A fitted model's guesses for possibly hypothetical materials:

Calculations on Li4Sn3O8 (R-3m) with ML-r2SCAN shifted to the HSE06 gap yield a Δn at 589 nm of 0.056. With ML-r2SCAN shifted to the HSE06 gap, we obtain for CrF$_{48}$Sn$_{8}$Sr$_{7}$ (I4/mmm, No. 139) a Δn at 589 nm of 0.0100. With ML-r2SCAN shifted to the HSE06 gap, we obtain for AsFeRb (P4/nmm, No. 129) a Δn at 589 nm of 1.30. With ML-r2SCAN+rVV10 shifted to the HSE06 gap, we obtain for Te$_{5}$Y$_{2}$ (C2/m, No. 12) a Δn at 589 nm of 2.35. Calculations on Ca5GeP2 (P63/mmc) with ML-r2SCAN+rVV10 shifted to the HSE06 gap yield a Δn at 589 nm of 0.44. Calculations on RbAgZnTe2 (P3m1) with ML-r2SCAN+rVV10 shifted to the HSE06 gap yield a Δn at 589 nm of 0.29. With ML-r2SCAN+rVV10 shifted to the HSE06 gap, we obtain for Au$_{2}$Br$_{7}$Cs$_{2}$K$_{3}$ (P2$_{1}$, No. 4) a Δn at 589 nm of 0.062. With ML-r2SCAN shifted to the HSE06 gap, we obtain for AgO$_{12}$P$_{3}$Sn$_{2}$ (R$\bar{3}$c, No. 167) a Δn at 589 nm of 0.0182. Calculations on Cs2Pb(MoO3)2Cl2 (I41/amd) with ML-r2SCAN shifted to the HSE06 gap yield a Δn at 589 nm of 0.049. Calculations on MgO$_{8}$Sn$_{4}$ (R$\bar{3}$m, No. 166) with ML-r2SCAN+U shifted to the HSE06 gap yield a Δn at 589 nm of 0.167. Calculations on AgO$_{6}$RuTe (P2, No. 3) with ML-r2SCAN+U shifted to the HSE06 gap yield a Δn at 589 nm of 0.88. Calculations on SrCaLaBiO6 (Pc) with ML-r2SCAN shifted to the HSE06 gap yield a Δn at 589 nm of 0.029. Calculations on Rb3LaBi2S6 (C2/m) with ML-r2SCAN shifted to the HSE06 gap + SOC yield a Δn at 589 nm of 0.38. Calculations on F$_{7}$Ga$_{2}$OY (Imm2, No. 44) with ML-r2SCAN shifted to the HSE06 gap + SOC yield a Δn at 589 nm of 0.032. Calculations on GaNpVO6 (P21) with ML-r2SCAN+U shifted to the HSE06 gap yield a Δn at 589 nm of 0.176. With ML-r2SCAN shifted to the HSE06 gap, we obtain for Al$_{2}$Ca$_{6}$Mn$_{2}$O$_{11}$ (Fmm2, No. 42) a Δn at 589 nm of 0.0203.